compound & space group & functional & reflectivity for light of wavelength 650 nm [%] \\
\hline
W$_{2}$Ir & Fmmm & ML-DFT (r2SCAN) & 57.1 \\
Sc4Cu3Sn & R-3m & ML-DFT (r2SCAN) & 44.7 \\
Cu$_{6}$Mg$_{4}$SiSb & Cm & ML-DFT (r2SCAN) & 59.3 \\
MgPrSi$_{2}$ & I4$_{1}$/amd & ML-DFT (r2SCAN) & 53.6 \\
Y4PdSnO & Cmcm & ML-DFT (r2SCAN) & 48.8 \\
Zr12Sc12Ti3VN32 & P-1 & ML-DFT (r2SCAN) & 28.5 \\
Rh$_{4}$MgLa & F-43m & ML-DFT (r2SCAN) & 69.7 \\
La6In6Ag2IrPd3 & P-62m & ML-DFT (r2SCAN) & 55.9 \\
NiCo$_{8}$Hf$_{3}$ & R3m & ML-DFT (r2SCAN) & 60.7 \\
Ni$_{9}$Ga$_{3}$NbSc$_{11}$ & R3 & ML-DFT (r2SCAN) & 50.9 \\
Zr2RhCu2 & C2/m & ML-DFT (r2SCAN) & 54.3 \\
CoV$_{9}$Ti$_{4}$B$_{6}$C$_{6}$ & P1 & ML-DFT (r2SCAN) & 54.3 \\
Ir$_{2}$Ni$_{5}$W$_{2}$ & P-1 & ML-DFT (r2SCAN) & 62.2 \\
Mn$_{4}$Ba$_{3}$P$_{2}$ & C2/m & ML-DFT (r2SCAN) & 39.0 \\
Au$_{3}$Ca$_{4}$C$_{5}$ & C2/m & ML-DFT (r2SCAN) & 37.4 \\
ZnCr$_{2}$Pd$_{9}$ & P4/mmm & ML-DFT (r2SCAN) & 65.8 \\
Mn$_{3}$Zr$_{5}$Si$_{3}$N$_{2}$ & P4/nmm & ML-DFT (r2SCAN) & 51.1 \\
TiV2Au & Ama2 & ML-DFT (r2SCAN) & 62.0 \\
InTiAu$_{2}$ & P4/mmm & ML-DFT (r2SCAN) & 53.7 \\
Au$_{10}$Pd$_{2}$Ga$_{2}$ScY & Pccm & ML-DFT (r2SCAN) & 63.4 \\
Y8Zn3Ga2 & Cmmm & ML-DFT (r2SCAN) & 54.1 \\
Pd$_{2}$Ca$_{3}$Sb$_{3}$ & Cmcm & ML-DFT (r2SCAN) & 41.5 \\
Ag$_{3}$Ba$_{4}$ & R-3m & ML-DFT (r2SCAN) & 35.1 \\
ZnAg$_{4}$Y$_{2}$Ca & R-3m & ML-DFT (r2SCAN) & 61.9 \\
MoRh$_{2}$V$_{3}$B$_{4}$ & Amm2 & ML-DFT (r2SCAN) & 60.3 \\
MoFe$_{2}$Nb & P4/mmm & ML-DFT (r2SCAN) & 59.2 \\
Ga$_{3}$Y$_{2}$Ge$_{3}$ & Pmmm & ML-DFT (r2SCAN) & 72.0 \\
CoSiTe$_{4}$ & P2$_{1}$ & ML-r2SCAN+rVV10 & 43.6 \\
DyMgAuZn2 & Imm2 & ML-DFT (r2SCAN) & 67.8 \\
Ni$_{4}$LaSb$_{2}$ & P4$_{2}$/mnm & ML-DFT (r2SCAN) & 50.7 \\
Zn$_{4}$MgSr$_{2}$Ge$_{3}$ & P-4m2 & ML-DFT (r2SCAN) & 48.8 \\
Pt$_{8}$BaLa$_{3}$ & R3m & ML-DFT (r2SCAN) & 58.4 \\